Surrogate-model predictions

According to ML-predicted HSE06, a Mg dopant on a Ga site paired with vanadium in an interstitial position in CuAu-type In0.5Ga0.5As (long-range-ordered alloy) (remark: shallow levels aren't counted) has a (+1/0) level relative to the valence band maximum of 0.59 eV. According to ML-HSE06, the H_i-Ni_i complex in monoclinic HfO2 (P21/c) (remark: shallow levels aren't counted) has a transition level above valence band (-2/-3) of 5.68 eV. At the ML-predicted HSE06 level, the Ge_Al-Cu_i complex in alpha-Al2O3 (R-3c) shows a charge-conserving binding energy for Ge_Al(+1) + Cu_i(+1) → Ge_Al–Cu_i(+2) of -0.26 eV. According to surrogate HSE06, the S_Ge-Te_Ge pair in germanium (remark: shallow levels aren't counted) has a transition level above valence band (+2/0) of 0.65 eV. At the surrogate HSE06 level, a pair made of vanadium in an interstitial position and boron incorporated on the aluminum sublattice in AlN shows a binding energy Eb (positive means attraction) for (B_{Al}-vanadiumᵢ)⁰ from B_{Al}⁰ + vanadiumᵢ⁰ of 1.22 eV. At the ML-predicted HSE06 level, the C_O-V_Si complex in α-quartz SiO2 shows a binding energy for E_F pinned at mid-gap of 6.77 eV. At the surrogate HSE06 level, the Cu_i defect directly beside W at a site normally held by Hf in HfZrO4 (Pc) (an ordered alloy) (remark: shallow levels aren't counted) shows a ε(-1/-2) − E_V of 4.73 eV. At the ML-HSE06 level, the Mg_Si-Te_N pair in β-Si3N4 (P63/m) (remark: shallow levels aren't counted) shows a transition level above valence band (-1/-3) of 5.68 eV. At the ML-predicted HSE06 level, S on O's site next to Se on O's site in monoclinic ZrO2 (P21/c) shows a neutral-state association energy of 0.38 eV. At the surrogate HSE06 level, the nearest-neighbour pair of an interstitial Ni atom and F at an interstitial site in zinc-blende GaP (remark: shallow levels aren't counted) shows a thermodynamic charge transition level (+1/0) from the valence band of 0.34 eV. At the ML-predicted HSE06 level, Ti on Ga's site next to Ti on Ga's site in zinc-blende GaAs shows a binding energy (positive if they attract) (between neutral defects) of 0.18 eV. At the surrogate HSE06 level, a complex of one Cl atom in an interstitial position and the H interstitial at nearest-neighbour separation in bixbyite In2O3 (Ia-3) shows a binding energy (positive if they attract) (between neutral defects) of -0.1 eV.